Task: estimate the ML-HSE result for CsAcTlAgS3 (space group Cm, No. 8).
Answer: estimated band-gap energy 2.55 eV